Machine-learning estimates, not calculations

tetragonal TiAl(001) on an orthorhombic ZrSi(001) substrate / ML-r2SCAN+rVV10 / work of separation per unit area 3.49 J m-2
Pm-3m TiRu(110) on Fm-3m TiC(100) / ML-r2SCAN+rVV10 / work of separation per unit area 3.58 J m-2
P-3m1 PtSe2(0001) on Fm-3m SnF3(111) / ML-r2SCAN+rVV10 (remark: this method failed a lab check: work of separation) / work of separation per unit area 0.18 J m-2
hexagonal Ho(0001) on a tetragonal Mo<sub>5</sub>Si<sub>3</sub>(110) substrate / ML-r2SCAN+rVV10 / work of separation per unit area 3.66 J m-2
trigonal CaMg<sub>2</sub>As<sub>2</sub>(0001) on a rhombohedral Bi<sub>2</sub>GeTe<sub>4</sub>(0001) substrate / ML-r2SCAN+rVV10 / work of separation per unit area 0.51 J m-2
orthorhombic CaAg(111) on an orthorhombic TaB(111) substrate / ML-r2SCAN+rVV10 / work of separation per unit area 2.29 J m-2
Fm-3m Rh2P(100) on Cmc21 BaZnF4(110) / ML-r2SCAN+rVV10 (remark: this method failed a lab check: work of separation) / work of separation per unit area 0.93 J m-2
hexagonal Zr<sub>2</sub>InN(0001) on a rhombohedral NaLuS<sub>2</sub>(0001) substrate / ML-r2SCAN+rVV10 (remark: this method failed a lab check: work of separation) / work of separation per unit area 0.54 J m-2